Estimated by a model fitted to DFT

estimated r2SCAN+rVV10 run on MgPd(110)/SrAgP(0001) stack (remark: this method failed a lab check: work of separation) finished: W_sep = 1.39 J m⁻²
estimated r2SCAN+rVV10 run on Cu3Al(100)/IrF3(10-14) stack (remark: this method failed a lab check: work of separation) finished: W_sep = 2.88 J m⁻²
estimated r2SCAN+rVV10 run on Fm-3m Ag(111) on Pnnm RuSb2(010) (remark: this method failed a lab check: work of separation) finished: W_sep = 1.4 J m⁻²
estimated r2SCAN+rVV10 run on NbSi2(0001)/SrMg(110) stack finished: W_sep = 1.97 J m⁻²
estimated r2SCAN+rVV10 run on P63/mmc Sr(0001) on Pnma K2SO4(001) (remark: this method failed a lab check: work of separation) finished: W_sep = 0.4 J m⁻²
estimated r2SCAN+rVV10 run on Ni3Si(100)/TeO2(100) stack (remark: this method failed a lab check: work of separation) finished: W_sep = 1.58 J m⁻²
estimated r2SCAN+rVV10 run on Cr3C(010)/rhombohedral Ga2O3(10-11) stack (remark: this method failed a lab check: work of separation) finished: W_sep = 3.79 J m⁻²
estimated r2SCAN+rVV10 run on RbI(100)/ZrSe3(001) stack finished: W_sep = 0.25 J m⁻²
estimated r2SCAN+rVV10 run on LaNi2(100)/PbTe(100) stack (remark: this method failed a lab check: work of separation) finished: W_sep = 1.52 J m⁻²
estimated r2SCAN+rVV10 run on Cmcm ScGe(010) on Pm-3n V3Sb(110) finished: W_sep = 3.43 J m⁻²
estimated r2SCAN+rVV10 run on PtSi(101)/NbAs2(001) stack finished: W_sep = 2.8 J m⁻²
estimated r2SCAN+rVV10 run on Fm-3m NbN(100) on I41/amd Sn(110) finished: W_sep = 1.22 J m⁻²